Approximate values: calculated results with some random noise added.

Q: What is the approximate r2SCAN metastable (2+/1+) charge transition level above the VBM for a nearest-neighbor As_C–As_C pair in cubic diamond (carbon)? A: about 2.98 eV.
The value we adopt for the approximate r2SCAN metastable (1+/0) charge transition level above the VBM of a nearest-neighbor Ga_Mg–Sc_Mg pair in magnesium monoxide (MgO) (Fm-3m) is about 4.0 eV.
Here the metastable (2-/3-) charge transition level above the VBM for a nearest-neighbor F_O–Vac_Si pair in zircon-type ZrSiO4 (remark: F_O–v_Si can rearrange into a lower defect) is given by approximate HSE06 as about 2.5 eV.
The approximate r2SCAN data give the metastable (2+/1+) charge transition level above the VBM for a nearest-neighbor S_O–H_i pair in β-gallium sesquioxide (C2/m) as about 0.01 eV.
The metastable (2+/1+) charge transition level above the VBM obtained with approximate r2SCAN for a nearest-neighbor Vac_In–Vac_O pair in bixbyite diindium trioxide (remark: the host may rearrange around v_In–v_O(+2)) is about 1.14 eV.
What does approximate r2SCAN give for the metastable (1-/2-) charge transition level above the VBM of a nearest-neighbor Zr_La–Vac_La pair in A-type lanthanum sesquioxide? 0.42 eV.
For a nearest-neighbor Sb_Ge–Vac_O pair in rutile germanium(IV) oxide (P42/mnm), we find the approximate HSE06 metastable (3+/2+) charge transition level above the VBM to be about 1.3 eV.
For a nearest-neighbor Ti_In–Vac_O pair in bixbyite diindium trioxide, the metastable (2+/1+) charge transition level above the VBM expected from approximate PBE0 is about 3.10 eV.
With the approximate r2SCAN functional, the metastable (0/1-) charge transition level above the VBM for a nearest-neighbor Vac_O–H_i pair in hexagonal germanium(IV) oxide works out to 3.63 eV.
For reference, the approximate HSE06 metastable (2+/1+) charge transition level above the VBM for a nearest-neighbor Cd_Ga–P_N pair in wurtzite gallium mononitride (remark: Cd_Ga–P_N can rearrange into a lower defect) is -0.1 eV.
Evaluating the metastable (0/1-) charge transition level above the VBM for Nb on Ti's site next to a vacancy of Sr in tetragonal SrTiO3 (I4/mcm) (remark: sensitive to the host's soft mode; the perfect host can distort, which the reference lacks) with approximate HSE06 gives 0.09 eV.
In the approximate HSE06 description of a nearest-neighbor Ca_Hf–H_i pair in monoclinic hafnium(IV) oxide (P21/c), the metastable (2-/3-) charge transition level above the VBM is 3.8 eV.
Entry for a nearest-neighbor S_O–W_Hf pair in monoclinic hafnium(IV) oxide (remark: S_O–W_Hf(+6) may not be converged; the host may rearrange around S_O–W_Hf(+6); a level of S_O–W_Hf may be missing): approximate r2SCAN metastable (6+/5+) charge transition level above the VBM = 0.92 eV.
The approximate r2SCAN value of the metastable (1-/2-) charge transition level above the VBM for a nearest-neighbor C_O–N_O pair in alpha-quartz silicon(IV) oxide (remark: C_O–N_O(-1) has rearranged away from the named sites; C_O–N_O(-1) may not be converged) is 5.94 eV.
Property: metastable (4+/3+) charge transition level above the VBM; system: C on O's site next to a vacancy of O in monoclinic ZrO2 (P21/c); approximate HSE06 value: about 2.41 eV.
